Estimated by a model fitted to DFT

formula & space group & case & method & result \\
\hline
AlN & P63mc & Na_Al + V_Al complex in charge state -5, wurtzite & ML-predicted r2SCAN & diffusion barrier 2.48 eV \\
BN & - & +2 state of the Co interstitial, hexagonal & ML-predicted HSE06 & migration enthalpy 0.41 eV \\
SiC & F-43m & N migration by the vacancy mechanism, 3C, on Si's site, paired with a vacancy of Si, charge +1 & ML-HSE06 & migration barrier 7.37 eV \\
Ge & Fd-3m & F substituting Ge and migrating via a Ge vacancy [-1], diamond-cubic & estimated r2SCAN & migration barrier 1.44 eV \\
Si3N4 & P63/m & interstitial Zn atoms carrying total charge 0, β-phase & ML-estimated r2SCAN & migration barrier 0.09 eV \\
monoclinic ZrO2 & - & interstitial Ga atoms [-1] & ML-r2SCAN & activation energy for migration 2.12 eV \\
α-Al2O3 & - & mobile interstitial Br, q = +3 & estimated r2SCAN & hopping barrier for long-range diffusion 2.66 eV \\
LaAlO3 & R-3c & interstitial Sn diffusion, rhombohedral, charge +4 & estimated r2SCAN & migration barrier 2.26 eV \\